Estimated by a model fitted to DFT

Crystal	Theory	Remark	W_sep [J/m²]
Cu (001) on a Ta2O5 (111) substrate	ML-predicted r2SCAN+rVV10	this method failed a lab check: a work of adhesion's change between two substrates	1.04